We used a machine-learned model to estimate what the named method would give for every value below; these are not calculations or measurements. Some random noise has been added.

The ML-estimated HSE06 hybrid DFT result for the binding energy (positive if they attract) (between neutral defects) of Bi on Al's site next to Na on Al's site in α-Al2O3 (R-3c) is about 6.0 eV.
For reference, the ML-estimated HSE06 hybrid DFT E_bind (positive means attraction) for neutral pair from neutral constituents for a pair made of a Si dopant on a N site and interstitial Pd in zinc-blende BN is 7.4 eV.
Entry for the Ta_{i}-Ta_{i} associate in GaSb: ML-estimated HSE06 hybrid DFT binding energy Eb for neutral defects (energy cost of separating the pair) = 0.8 eV.
For a Li–Ta defect pair (Li_Sc–Ta_Sc) in C-type Sc2O3, we find the ML-estimated HSE06 hybrid DFT complex binding energy (energy cost of separating the pair) for neutral defects to be about 5.5 eV.
For a Sc interstitial next to a vanadium interstitial in zinc-blende SiC, the ML-estimated HSE06 hybrid DFT complex binding energy (neutral pair from neutral constituents, positive means attraction) is about 2.2 eV.
Modelling a Co_{i}-Sc_{i} pair in cubic diamond (carbon) with ML-estimated HSE06 hybrid DFT, one finds that the E_bind (neutral defects, > 0 is attractive) is 4.9 eV.
The entry for arsenic replacing cadmium complexed with molybdenum replacing cadmium (As_Cd–Mo_Cd) in Cd1 Te1 records the ML-estimated HSE06 hybrid DFT binding energy (positive if they attract) (between neutral defects) as about 0.7 eV.
